Estimates from a network trained on simulations for materials that may not exist

Ti2FeSr2O7 [P-42_1m, #113]; ML-r2SCAN+U; compression modulus 110 GPa
NbS5P [P2_12_12_1, #19]; ML-r2SCAN; estimated VBM–CBM gap 1.48 eV